ML-r2SCAN predicts that amorphous Al₂O₃ covered by crystalline W₃Ru, interfacial oxygen 4.5 nm⁻² (remark: a learned potential made the glass; this method failed a lab check) has a metal gate effective work function of 4.72 eV.

ML-r2SCAN predicts that amorphous SiO₂ covered by IrSi (remark: a learned potential made the glass; this method failed a lab check) has a metal gate effective work function of 4.41 eV.